These notes report only estimates from a machine-learned model of what the named methods would give, not calculations or measurements. Some random noise has been added.

Applied to a germanium–molybdenum defect pair (Ge$_\text{Si}$–Mo$_\text{Si}$) in elemental silicon, surrogate HSE06 gives the binding energy (positive if they attract) (between neutral defects) as 0.1 eV.
The surrogate HSE06 result for the binding energy (positive if they attract) (between neutral defects) of a pair made of Hf-site Ag and Ni in an interstitial position in monoclinic HfO2 is about 5.5 eV.
In the case of the LaSn3 (relaxed from COD 5910073)/Si(110) interface with nitrogen on the Si sublattice (remark: an idealized interface), the minimum segregation energy (interface minus semiconductor interior, at the most favourable site) from surrogate r²SCAN is -3.73 eV.
For the binding energy (neutral pair from neutral constituents, isolated defects minus complex) of S on Se's site next to interstitial Pt in 2H-WSe2 (P63/mmc), surrogate HSE06 yields 0.7 eV.
[surrogate HSE06] The E_bind (neutral defects, positive if bound) for the (Cᵢ + Se_Ge) complex in α-Ge is about 1.49 eV.
